Every entry in this file is a machine-learned estimate of what the listed functional would return, not a calculated or measured result. Some random noise has been added.

With the ML-predicted HSE06 functional, the neutral binding energy (referenced to the two isolated neutral defects, positive if pairing is favoured) for a pair of adjacent defects in silicon comprising interstitial W and an interstitial Pd atom works out to 0.63 eV.
The predicted interstitial trapping energy for the Hf interstitial trapped by the vacancy-centred S3V cluster in Ge (Fd-3m) (remark: all defects neutral), using ML-predicted HSE06, is 3.06 eV.
Q: What is the ML-predicted HSE06 binding energy (energy released when two neutral defects form a neutral pair) for SiGe containing a single Y atom replacing Ge and an interstitial Fe atom as nearest neighbours? A: 2.0 eV.
With the ML-predicted HSE06 functional, the binding energy (cost of moving the two defects far apart, all species neutral) for a complex of Ti on the Si sublattice and a substitutional Cu atom at nearest-neighbour separation in silicon works out to 1.6 eV.
Entry for the defect in silicon made by adding the S_i defect to a cluster of three Se substituted next to a vacancy (remark: all defects neutral): ML-predicted HSE06 incremental interstitial binding energy = about 2.49 eV.
If you need the neutral complex binding energy for SiGe, ordered as zinc blende (the real alloy is random) containing a single In atom replacing Si and one Na atom in an interstitial position as nearest neighbours, ML-predicted HSE06 gives about 1.7 eV.
